Values estimated by a neural network:

[ML-r2SCAN+rVV10] Rb₅NaH₆ (space group C2/m): atomic volume = 24 Å^3/atom
[ML-r²SCAN] Zr₂CoAl₃ (space group P6₃/mmc): atomic volume = 17 Å^3/atom